Surrogate-model predictions

formula; space group; case; functional; result
rock-salt MgO; -; (In_{Mg}–Liᵢ) defect complex; ML-predicted HSE06; binding energy (positive if they attract) (In_Mg(0) + Li_i(+1) + e⁻ → In_Mg–Li_i(0)) 0.47 eV
baddeleyite-type HfO₂; -; (Cu_{Hf}–Si_{Hf}) defect complex; surrogate HSE06; binding energy (positive if they attract) (between neutral defects) 1.08 eV
theta-Al₂O₃; -; (In_{Al}–Si_{Al}) defect complex; ML-estimated HSE06; binding energy (positive if they attract) (In_Al(0) + Si_Al(-1) → In_Al–Si_Al(-1)) 0.53 eV
4H-SiC; P63mc; Cu on Si's site next to In on Si's site; surrogate HSE06; binding energy (positive if they attract) (Fermi level at the conduction band's bottom) -1.28 eV
α-quartz SiO₂; -; (Na_{Si}–Cuᵢ) defect complex; ML-HSE06; binding energy (positive if they attract) (between neutral defects) 7.68 eV
monoclinic ordered Hf₀.₅Zr₀.₅O₂; Pc, No. 7; (Mnᵢ–Nᵢ) defect complex, alloy with ordered site occupancy; ML-estimated HSE06; binding energy (positive if they attract) (Fermi level at mid-gap) 1.27 eV
InGaZnO4; P2/m; La on Zn's site next to S on O's site, an ordered alloy; ML-predicted HSE06; binding energy (positive if they attract) (La_Zn(+1) + S_O(+2) → La_Zn–S_O(+3)) -0.44 eV
beta-Ga₂O₃; C2/m, No. 12; (La_{Ga}–La_{Ga}) defect complex; surrogate HSE06; binding energy (positive if they attract) (between neutral defects) 0.06 eV
zinc-blende GaAs; F-43m; interstitial Cr next to interstitial O; surrogate HSE06; binding energy (positive if they attract) (Cr_i(+2) + O_i(0) → Cr_i–O_i(+2)) 0.42 eV
diamond cubic Si; Fd-3m; Te on Si's site next to interstitial Fe; ML-estimated HSE06; binding energy (positive if they attract) (Te_Si(0) + Fe_i(0) → Te_Si–Fe_i(0)) 0.43 eV
diamond-cubic Ge; Fd-3m, No. 227; (C_{Ge}–Clᵢ) defect complex; ML-estimated HSE06; binding energy (positive if they attract) (Fermi level at the valence band's top) 0.5 eV
w-AlN; -; (Si_{Al}–Oᵢ) defect complex; estimated HSE06; binding energy (positive if they attract) (between neutral defects) 2.61 eV
zinc-blende BAs; -; (Hf_{B}–Feᵢ) defect complex; ML-estimated HSE06; binding energy (positive if they attract) (Hf_B(+1) + Fe_i(0) + e⁻ → Hf_B–Fe_i(0)) 0.36 eV
bixbyite In₂O₃; Ia-3, No. 206; (As_{O}–Te_{O}) defect complex; ML-HSE06; binding energy (positive if they attract) (As_O(+1) + Te_O(0) → As_O–Te_O(+1)) 1.12 eV
quartz-type GeO₂; -; (B_{Ge}–Zr_{Ge}) defect complex; ML-estimated HSE06; binding energy (positive if they attract) (B_Ge(0) + Zr_Ge(0) → B_Ge–Zr_Ge(0)) 0.51 eV
wurtzite GaN; P6₃mc, No. 186; (Ag_{Ga}–Be_{Ga}) defect complex; surrogate HSE06; binding energy (positive if they attract) (Fermi level at the valence band's top) 0.72 eV
wurtzite ZnO; -; (Br_{O}–Ti_{Zn}) defect complex; estimated HSE06; binding energy (positive if they attract) (Br_O(+1) + Ti_Zn(+1) + e⁻ → Br_O–Ti_Zn(+1)) -0.51 eV
monoclinic ZrO₂; -; (Te_{O}–Cuᵢ) defect complex; ML-predicted HSE06; binding energy (positive if they attract) (between neutral defects) 0.69 eV
zinc-blende InP; -; (B_{In}–Li_{In}) defect complex; surrogate HSE06; binding energy (positive if they attract) (Fermi level at the conduction band's bottom) 0.02 eV
zinc-blende Si₀.₅Ge₀.₅; -; F-on-Ge substitution next to an interstitial vanadium atom, alloy with ordered site occupancy; ML-estimated HSE06; binding energy (positive if they attract) (F_Ge(+1) + vanadium_i(+1) → F_Ge–vanadium_i(+2)) 1.11 eV